Approximate values: calculated results with some random noise added.

The approximate r²SCAN+rVV10 with HSE06 band edges number for the conduction offset (film less substrate) of hexagonal SrIn2P2(0001) on top of monoclinic Bi2In4S9(101) is 0.05 eV.
Approximate r²SCAN+rVV10 with HSE06 band edges conduction offset (film less substrate) for P4/nmm LaCuOS(102) on P21/m Bi2In4S9(001): 1.43 eV.
The conduction offset (film less substrate) that approximate r²SCAN+rVV10 with HSE06 band edges assigns to cubic HfPdSn(110) on top of marcasite-type osmium diantimonide (110) is 0.27 eV.
Approximate r²SCAN+rVV10 with HSE06 band edges predicts the conduction offset (film less substrate) for Pnma CaMnO3(010) on Pm-3m TlCl(100) to be -0.66 eV.
Note that the approximate r²SCAN+rVV10 with HSE06 band edges conduction offset (film less substrate) for monoclinic tantalum pentoxide (100) on top of cubic aluminum arsenide (110) is about -0.71 eV.
With approximate r²SCAN+rVV10 with HSE06 band edges, the conduction offset (film less substrate) for antiperovskite K3OI(110) on top of orthorhombic Ba2ZnSb2(010) is 0.83 eV.
Evaluating the conduction offset (film less substrate) for perovskite lanthanum rhodate (110) on top of tetragonal SrCu2O2(100) with approximate r²SCAN+rVV10 with HSE06 band edges gives about -1.52 eV.
The predicted conduction offset (film less substrate) for rhombohedral neodymium aluminate (10-14) on top of tetragonal Si3Ge(112) [diamond structure (110)] (remark: 4f levels left out), using approximate r²SCAN+rVV10 with HSE06 band edges, is about 0.79 eV.
